Learned estimates of DFT results for real and hypothetical materials (not simulated directly):

Al (100)/Hg (10-10) (P63/mmc) stack, coincidence cell 2 | ML-r2SCAN+rVV10 (remark: this method failed a lab check) | W_sep: 1.25 J m⁻²
RbBa6Sr6EuBe3O17 (C2/m, #12) | ML-DFT (r2SCAN) | hole effective mass mh*: 8.8 m₀